(1-11)-oriented ordered Mg2.625Cd0.375Mo0.125W0.875O6 surface (space group P-1) by ML-r²SCAN+rVV10 => valence band maximum below the vacuum level 6.48 eV
(100)-oriented CaV2S4(SH)4 surface (space group C2) by ML-r²SCAN+rVV10 => valence band maximum below the vacuum level 6.06 eV
(11-2)-oriented ordered Zn0.5Mg0.5Cl2 surface (space group P2_1/c) by ML-r²SCAN+U+rVV10 => valence band maximum below the vacuum level 7.97 eV
(100)-oriented MgB12As10Pt surface (space group P-1) by ML-r²SCAN+rVV10 => valence band maximum below the vacuum level 4.96 eV
BaAgB3O6 (space group C2221), (011) surface by ML-r2SCAN meta-GGA => valence band maximum below the vacuum level 5.20 eV
(100)-oriented Sr2Ru3O8 surface (space group C2/m) by ML-r2SCAN meta-GGA => valence band maximum below the vacuum level 1.73 eV
Eu3InO6 (space group P21/c), (010) surface by ML-r2SCAN meta-GGA => valence band maximum below the vacuum level 5.03 eV
(100)-oriented NiSnCl6 surface (space group Fm-3m) by ML-r2SCAN meta-GGA => valence band maximum below the vacuum level 7.67 eV